The following values are all machine-learning estimates of the named functional's results, rather than calculations or measurements. Some random noise has been added.

ML-r2SCAN puts the relaxed separation work (lower of the values for leaving the impurity on the film or on the substrate) for Pd2Si (11-21) coated with Sn (100), with 1.2e15 atoms/cm² of N at the boundary (remark: not checked against measurements) at about 0.6 J m-2.
With exchange and correlation described by ML-r²SCAN+rVV10, the interfacial work of separation (both surfaces relaxed, impurity retained by the one that binds it more strongly) for the Pb (111)/Zr-terminated Zr2SnC (0001) stack with H at an areal density of 11.7 nm^-2 between the layers (remark: this method has passed no lab check, and failed one on pairs that react) is 0.6 J m-2.
In the case of Pt (001) on TeO2 (101) with a sheet density of 4.6e14 F atoms per cm² between them (remark: not checked against measurements), the relaxed work of separation from ML-r2SCAN is about 0.5 J m-2.
Next is rock salt-structured TaN (001) covered first with N at 0.14 monolayer coverage and then with W (110) (remark: not checked against measurements), where ML-r2SCAN puts the separation energy per unit area (after relaxation, impurity kept on the side that minimizes the energy) at 3.4 J m-2.
The relaxed work of separation that ML-r2SCAN assigns to the TiAl (101)/Ti-terminated Ti5Si3 (10-11) interface after the addition of S at 1/4 monolayer coverage (remark: not checked against measurements) is 1.8 J m-2.
ML-r2SCAN predicts the relaxed work of adhesion for a layer of Co (0001) on a substrate of WSi2 (001) with 8.1 atoms/nm² of Si sandwiched between them (remark: not checked against measurements) to be 2.7 J m-2.
The ML-r2SCAN functional places the relaxed work of separation for Pb (111) on B-terminated ZrB2 (0001) with 3.8 atoms of B per square nanometre trapped beneath the film (remark: not checked against measurements) at about 0.41 J m-2.
Result for Mo2C (111) coated with Pb (001), with a sheet density of 4.1e14 C atoms per cm² at the boundary (remark: this method has passed no lab check, and failed one on pairs that react), ML-r²SCAN+rVV10 level, work of separation (relaxed, with the impurity staying on whichever surface gives the lower energy): about 1.48 J m-2.
According to ML-r2SCAN, the relaxed separation energy per unit area for Ti-terminated Ti2AlC (0001) covered first with 1.8 atoms of F per square nanometre and then with Zn (0001) (remark: not checked against measurements) equals 2.3 J m-2.
The relaxed separation energy per unit area that ML-r2SCAN assigns to Sn (100)/LaGaO3 (120) with S at 0.38 monolayer coverage between film and substrate (remark: not checked against measurements) is about 0.4 J m-2.
For the interface between Sc (0001) and Si2N2O (110) containing O at 1/3 monolayer coverage (remark: this method failed its lab check), ML-r²SCAN+rVV10 gives the impurity-modified work of separation as 2.6 J m-2.
ML-r²SCAN+rVV10 puts the relaxed work of separation (cost per unit area of detaching the film, with the impurity on the more favourable face) for Nb (110) on Ti2N (111) with Zr at a coverage of 0.62 ML between them (remark: this method has passed no lab check, and failed one on pairs that react) at 2.7 J m-2.
For a system consisting of the Ga (010)-on-TiSi (001) interface carrying a sheet density of 1.1e15 B atoms per cm² (remark: this method has passed no lab check, and failed one on pairs that react), the ML-r²SCAN+rVV10 impurity-modified work of separation is 1.8 J m-2.
